Values estimated by a neural network

crystal, functional, remark, "conduction band offset (CBO, B0.9Ta0.1O1.6 minus Ge7Sn) [eV]"
a-B0.9Ta0.1O1.6/Ge7Sn gate stack, ML-r2SCAN with hybrid band edges, a learned potential made the glass; this method failed a lab check, 3.7